Estimates from a network trained on simulations for possibly hypothetical materials (not first-principles results).

ML-r2SCAN+rVV10 with HSE06 band edges run on OS2Sb2 in P-1, No. 2, N(O), in the growth limit that most favours this defect (remark: further charges may be stable) finished: formation energy with Fermi level in mid gap = 2.52 eV